Surrogate-model predictions

| formula | method | remark | work of separation [J m-2] |
|---|---|---|---|
| AuSn(0001)/Sb(0001) stack | estimated r2SCAN+rVV10 | - | 1.2 |
| Hf2Ge(112)/ZnSiO3(100) stack | estimated r2SCAN+rVV10 | this method failed a lab check: work of separation | 2.79 |
| TaSi2(0001)/ZnF2(101) stack | estimated r2SCAN+rVV10 | this method failed a lab check: work of separation | 1.21 |
| Pm-3m FeCo(110) on Fd-3m La2Zr2O7(110) | estimated r2SCAN+rVV10 | this method failed a lab check: work of separation | 0.9 |
| Rb2Te(110)/Cs2GeF6(110) stack | estimated r2SCAN+rVV10 | - | 0.5 |
| Yb3Si5(10-11)/Zr2InN(10-10) stack | estimated r2SCAN+rVV10 | - | 1.71 |
| Rh(100)/MoO3(100) stack | estimated r2SCAN+rVV10 | this method failed a lab check: work of separation | 1.3 |
| In(001)/Hf2Si(101) stack | estimated r2SCAN+rVV10 | - | 2.3 |